- KClF4 (I4/mcm, No. 140): ML-r²SCAN estimated hydrostatic deformation potential of the lowest direct gap (dE/d ln V) -0.26 eV